Estimates, from a fitted model

Columns: ML-estimated volume per atom [Å³]; ML-estimated modulus of compression [GPa]; ML-estimated Debye temperature [K]
Ba9Zr12Ge6C2 = 28.5 42.2 204
Cl₃FH₄SeV₆ = 12.96 67 371
Ge₂K₃O₇Yb = 15.89 68 357
holmium chromium boride (HoCrB₄) = 9.78 218 807
rubidium chromium fluoride (RbCrF₃) = 15.31 58 353
erbium zinc telluride (ErZnTe₂) = 29.2 38.9 178
Pr₀.₂Eu₀.₈S₂O₉ = 13.92 37.5 300
BH4C6SBr3N2 = 15.17 10.7 202
F₁₀Ga₂HNd = 12.20 51 340
calcium molybdenum nickel oxide (Ca₂MoNiO₆) = 11.38 148 508
La3Fe5O12 = 12.91 140 460
MgLaBr4 = 30.1 23.9 175
AlZnPH₇C₅O₄ = 11.29 20.1 335
CF₇O₃Pb₃V = 14.29 49.0 238
CFO₃PdRb = 15.43 35.9 260
intermetallic MgCu₂In = 15.64 84 286